- C$_{16}$H$_{15}$N$_{3}$O$_{4}$ (P$\bar{1}$): ML-r2SCAN+rVV10 electron density of states mass 8 m_e
- calcium lanthanum copper sulfide CaLaCuS$_{3}$ (Cmcm): ML-r²SCAN electron density of states mass 0.9 m_e
- CePtS4 (I41/acd): ML-r²SCAN electron density of states mass 17 m_e
- AgMgBr3 (P-31m): ML-r2SCAN+rVV10 electron density of states mass 0.3 m_e
- GeI$_{3}$ (R$\bar{3}$): ML-r2SCAN+rVV10 electron density of states mass 2.3 m_e
- (H$_{3}$O)$_{2}$SiF$_{6}$·2H$_{2}$O (P2$_{1}$/c): ML-r2SCAN+rVV10 electron density of states mass 0.6 m_e
- Ca2MnMoO6 (P21/c): ML-r2SCAN+U electron density of states mass 2.6 m_e
- rubidium tantalum oxide RbTa$_{5}$O$_{13}$ (Pbcm): ML-r²SCAN electron density of states mass 4 m_e
- TiN2O2F6 (P-3m1): ML-r2SCAN+rVV10 electron density of states mass 14 m_e
- CsHSeO$_{4}$ (P1): ML-r²SCAN electron density of states mass 0.6 m_e
- magnesium cobalt rhodium sulfide MgCoRhS$_{4}$ (P2$_{1}$): ML-r²SCAN electron density of states mass 2.0 m_e
- barium sodium tantalum oxide Ba$_{4}$NaTa$_{3}$O$_{12}$ (Im$\bar{3}$m): ML-r²SCAN electron density of states mass 1.7 m_e
- InTaO$_{2}$(TeO$_{3}$)$_{2}$ (Cmce): ML-r²SCAN electron density of states mass 1.8 m_e
- Sr$_{8}$P$_{5}$Br (I$\bar{4}$): ML-r2SCAN+rVV10 electron density of states mass 1.1 m_e
- sodium lithium aluminum phosphide Na$_{2}$LiAlP$_{2}$ (Cmce): ML-r²SCAN electron density of states mass 0.9 m_e
- Zn3WO6 (Pna21): ML-r²SCAN electron density of states mass 2.1 m_e
- Ca$_{2}$La$_{2}$MgTi$_{3}$Se$_{12}$ (P1): ML-r²SCAN electron density of states mass 3 m_e
- zinc silver fluoride ZnAg$_{6}$F$_{8}$ (R$\bar{3}$): ML-r²SCAN electron density of states mass 0.5 m_e
- Na2CdRu2O6 (C2/m): ML-r²SCAN electron density of states mass 8 m_e
- NaPb$_{2}$LaSnSe$_{5}$ (P1): ML-r²SCAN electron density of states mass 0.7 m_e
- lutetium bismuth iodide LuBiI$_{6}$ (C2): ML-r2SCAN+rVV10 electron density of states mass 4 m_e
- strontium indium iridium telluride Sr$_{2}$InIrTe$_{6}$ (Cc): ML-HSE06 electron density of states mass 1.2 m_e
- CsK4Sc2TlCl12 (P21/c): ML-r2SCAN+rVV10 electron density of states mass 9 m_e
- potassium silver rhodium fluoride K$_{2}$AgRhF$_{6}$ (Fm$\bar{3}$m): ML-r²SCAN electron density of states mass 3 m_e
- Ti2Ni2AlSe (I-42d): ML-r²SCAN electron density of states mass 2.0 m_e
- Pd2SiS4 (P4/nmm): ML-r2SCAN+rVV10 electron density of states mass 1.2 m_e
- Ba3Ti2Pb3S7O4 (P-1): ML-r²SCAN electron density of states mass 3 m_e
- Cu2Mn3Cr(SO4)6 (P1): ML-r2SCAN+U electron density of states mass 7 m_e
- barium zinc hafnium telluride Ba$_{2}$ZnHfTe$_{5}$ (Cmc2$_{1}$): ML-r2SCAN+rVV10 electron density of states mass 0.6 m_e
- Hf(Se$_{2}$)(SSe$_{4}$) (Pnma): ML-r²SCAN electron density of states mass 1.4 m_e
- barium palladium hafnium oxide Ba$_{5}$PdHf$_{4}$O$_{14}$ (P4/m): ML-r2SCAN+rVV10 electron density of states mass 5 m_e
- GdCeCu$_{2}$O$_{2}$Te$_{2}$ (P4mm): ML-r²SCAN electron density of states mass 3 m_e